Properties predicted by machine learning for possibly hypothetical materials:

trigonal Br6CeKRb (space group P-31c, #163)
functional: ML-r2SCAN+rVV10 shifted to the HSE06 gap
photon energy at which the direct absorption coefficient reaches 10 μm⁻¹: 2.97 eV